Rough figures, taken from calculations and perturbed at random

approximate hybrid DFT (HSE06) gives Si on Hf's site next to W on Hf's site in monoclinic HfO2 (P21/c) a binding energy (positive if they attract) (Si_Hf(0) + W_Hf(+2) → Si_Hf–W_Hf(+2)) of 0.67 eV.